Surrogate-model predictions (not calculations).

Q: What does ML-DFT-HSE06 give for CsNd2GdUS9 [Pnma] (remark: 4f levels left out)?
A: The estimated band gap is 1.68 eV.

Task: estimate the ML-r2SCAN+rVV10 result for Mg2PrInSe5 [Pmm2] (remark: 4f levels left out).
Answer: estimated band gap 1.12 eV

Task: estimate the ML-DFT-r2SCAN result for AlWN3 [R3c] (temperature: 300).
Answer: mean lattice thermal conductivity with one isotope of each element at 300 K by the Boltzmann equation in r2SCAN 18.0 W/(m K)

Task: estimate the ML-DFT-r2SCAN result for Y3Ga2Al7 [Cmmm].
Answer: formation energy -0.47 eV per atom